Estimates, from a fitted model

Table. ML-estimated band gap [electronvolts].
LaAsSe3 = 1.3
La3B2InN6 = 2.9
Cs2SnI5.22Cl0.78 = 1.4
GaC3NSeOCl5 (P2_1/c, monoclinic) = 3.7
LiDySe2 = 2.7
MgPbSF = 1.9
KSbP1.9As0.1Se6 = 2.1
Cu2SiO4 = 2.6
Eu2ZnHgSe4 = 1.7
Sr2CdTeS6 = 2.2
NaLiHgS2 = 2.2
Ca0.1Tm0.9CrO3 = 3.2
Ga1.94Al0.06O3 = 5.0
Ga0.99Al0.01N = 3.4
CsTaSiSe5 = 1.6
InPr2AgS4 = 1.7
Zn(KO)2 = 3.7
InSb3O9 = 3.4
Rb3La0.99Ce0.01P2O8 = 7.4
Pd2Se3Zn = 0.9
AgIn2AsTe2 = 0.58
Ga2S0.2Se3.8Zn = 2.5
GaAs0.09P0.91 = 2.1
FeSi3.96Ge0.04P4 = 1.2
La2FeGaSe6 = 0.9
Ge2Sn2Te5 = 0.40
Zn3BeTe4 = 2.6
HoBiO3 = 2.9
PtTa2S6 = 0.74
Zn2InAsS5 = 2.5
NaNbAl2Co2N6 = 1.7
Fe0.17Dy0.8In0.2Se2 = 0.9